## Al6Ga9Rh20 (Amm2, #38)
ML-DFT (r2SCAN) results
width of hyperbolic range: 0.00 eV